A fitted model's guesses (not first-principles results).

Ba3CoRhO6 [P-1, No. 2]
functional: ML-r²SCAN+U
distance to the next valence band of its spin: 0.011 eV

Ba3TeO6 [P21/c, No. 14]
functional: ML-r2SCAN meta-GGA
formation energy with spin-orbit coupling: -2.50 eV/atom

RhSn3S8 [C2/m, No. 12]
functional: ML-r²SCAN+rVV10
cohesive energy with spin-orbit coupling: 3.79 eV/atom

Zr5Si2H [I4/mcm, No. 140]
functional: ML-r2SCAN meta-GGA
resistivity times mean free path along best axis: 18.1 ×10⁻¹⁶ Ω m²